Surrogate-model predictions

ML-estimated r2SCAN+rVV10 run on Cmcm YSi(010) on P63/mmc V2GaC(0001) finished: work of separation = 2.74 J/m²
ML-estimated r2SCAN+rVV10 run on C2/m Sc2Si2O7(110) on P-3m1 Li2CeP2(0001) finished: work of separation = 0.64 J/m²
ML-estimated r2SCAN+rVV10 run on silver indium telluride (110) [I-42d] deposited on Na3OCl (110) [Pm-3m] finished: work of separation = 0.83 J/m²
ML-estimated r2SCAN+rVV10 run on La(001) on CaSnO3(001) (orthorhombic perovskite structure) (remark: this method failed a lab check: a work of adhesion's change between two substrates) finished: work of separation = 3.19 J/m²